Surrogate-model predictions

| compound | space group | case | theory | result |
|---|---|---|---|---|
| α-quartz SiO2 | P3221 | interstitial Li next to interstitial Li | ML-predicted HSE06 hybrid DFT | pairing energy (neutral pair from neutral constituents, positive if bound) 3.75 eV |
| diamond-cubic Ge | - | Bi(Ge)–Sr(Ge) complex | ML-predicted HSE06 hybrid DFT | pairing energy (Bi(Ge) (q = +1) + Sr(Ge) (q = -2) -> (Bi(Ge)–Sr(Ge)) (q = -1), positive if bound) 0.76 eV |